Surrogate-model predictions

When a nearest-neighbor Na_i–Mo_Hf pair in monoclinic hafnium dioxide (P2_1/c) is calculated with ML-HSE06, the E_bind (Mo_Hf (q = -1) + Na_i (q = +1) → (Mo_Hf–Na_i) (q = 0), isolated defects minus complex) is 0.52 eV.
We ran ML-predicted HSE06 on a nearest-neighbor Si_N–La_Ga pair in gallium(III) nitride and found that its E_bind (La_Ga (q = 0) + Si_N (q = +3) → (La_Ga–Si_N) (q = +3), isolated defects minus complex) is 1.38 eV.
We ran ML-estimated r²SCAN on Bi diffusing interstitially in beryllia (P6_3mc) (wurtzite, q = +5) and found that its migration barrier is 3.63 eV.
We ran ML-estimated HSE06 on a nearest-neighbor Se_O–Cl_O pair in alpha-quartz germanium oxide (P3_121) and found that its E_bind (Cl_O (q = +1) + Se_O (q = +2) → (Cl_O–Se_O) (q = +3), isolated defects minus complex) is -0.71 eV.